These notes report only estimates from a machine-learned model of what the named methods would give, not calculations or measurements. Some random noise has been added.

The surrogate r2SCAN best-site segregation energy for the Co_i defect in the interfacial region of Hf5Si3/Ge(110) (remark: an idealized interface) is -2.6 eV.
In the case of an interstitial Pt atom where VRh3 (relaxed from COD 1523066) meets SiGe(001) (remark: an idealized interface), the interface segregation energy from surrogate r2SCAN is about -1.9 eV.
The segregation energy obtained with surrogate r2SCAN for one Al atom in an interstitial position at the plane of contact between amorphous Sc0.8Y0.2O1.5 and Si(001) (remark: an idealized interface; a learned potential made the glass) is -2.7 eV.
With surrogate r2SCAN, the segregation energy for Bi on Si(001) with the As-on-Si substitution at the interface (remark: an idealized interface) is -0.8 eV.
The table lists the surrogate r2SCAN best-site segregation energy for one Ag atom in an interstitial position located at the Si(001)/amorphous Al0.6Ti0.4O1.7 boundary (remark: an idealized interface; a learned potential made the glass) as -1.4 eV.
Surrogate r2SCAN | the ScSn2/Si(110) interface with the P-on-Si substitution (remark: an idealized interface) | segregation energy per atom (most stable interface position minus a position inside the semiconductor) | -0.9 eV
The short answer is that the surrogate r2SCAN bulk-to-interface segregation energy for a single P atom replacing Si at the interface of V3Sn (relaxed from COD 1540204) on Si(111) (remark: an idealized interface) is -0.7 eV.
For an interstitial Li atom at the interface between Nb3Rh and Si(001) (remark: an idealized interface), the bulk-to-interface segregation energy at the surrogate r2SCAN level of theory is -0.5 eV.
The interface segregation energy (lowest-energy interface site minus semiconductor bulk site) for an interstitial Sc atom at the Ge(001) face beneath a layer of Ca5Ge3 (relaxed from COD 1525750) (remark: an idealized interface), according to surrogate r2SCAN, is about -0.8 eV.
This section concerns the La2Ni3/Si(110) heterointerface hosting the Ge-on-Si substitution (remark: an idealized interface), whose segregation energy (final minus initial energy as the dopant leaves the semiconductor interior for the best interface site) in surrogate r2SCAN is -0.2 eV.
Based on surrogate r2SCAN, the segregation energy (energy change on moving the dopant from inside the semiconductor to its most stable interface site) for one Se atom in place of a host Si atom where ZrAs meets Si(111) (remark: an idealized interface) is estimated at -1.0 eV.
In the surrogate r2SCAN description of the Ru interstitial at the plane of contact between MoSi2 and Ge(110) (remark: an idealized interface), the best-site segregation energy is -2.21 eV.
As for the Al_i defect in the interfacial region of HfRu/Si(110) (remark: an idealized interface), the segregation energy per atom (most stable interface position minus a position inside the semiconductor) with surrogate r2SCAN comes out at -3.2 eV.
As for B at a site normally held by Ge at the plane of contact between PtGe2 (CaCl2 type) and Ge(111) (remark: an idealized interface), the minimum segregation energy (interface minus semiconductor interior, at the most favourable site) with surrogate r2SCAN comes out at about -0.68 eV.
Q: What is the surrogate r2SCAN segregation energy (minimum dopant energy over interface sites minus its energy within the semiconductor) for P on the Si sublattice at the plane of contact between Rh and SiGe(001) (remark: an idealized interface)? A: -0.8 eV.
